Values estimated by a neural network:

copper aluminate (CuAl2O4) [#63], (130) face, from the bulk band edges / ML-DFT-HSE06 / ionization energy: 6.33 eV
SnN [#12], (31-1) face, from the bulk band edges / ML-DFT-r2SCAN / ionization energy: 4.64 eV
MnBa2PoO6 [#225], (100) face, from the bulk band edges / ML-r2SCAN+U / ionization energy: 3.48 eV
Ti4Ca6BaTe3O24 [#1], (1-10) face, from the bulk band edges / ML-DFT-HSE06 / ionization energy: 7.07 eV
TmOF [P4/nmm], (001) surface, from the bulk band edges / ML-DFT-HSE06 (remark: 4f levels left out) / ionization energy: 8.72 eV
HSbO2 [C2/c], (11-1) surface, from the bulk band edges / ML-DFT-HSE06 / ionization energy: 6.11 eV
Zr4Sr3BaSe12 [#6], (012) face, from the bulk band edges / ML-DFT-HSE06 / ionization energy: 5.51 eV
LaBiWO6 [P-31c], (0001) surface, from the bulk band edges / ML-DFT-HSE06 / ionization energy: 5.45 eV
Ag8Ba2S7 [#31], (120) face, from the bulk band edges / ML-r2SCAN+rVV10 / ionization energy: 4.91 eV
Be3BN3 [#123], (110) face, from the bulk band edges / ML-DFT-r2SCAN / ionization energy: 4.57 eV
Ce21Ge3N32 [#1], (101) face, from the bulk band edges / ML-DFT-r2SCAN / ionization energy: 4.35 eV
AgYBaSe2Te [#63], (001) face, from the bulk band edges / ML-DFT-HSE06 / ionization energy: 4.78 eV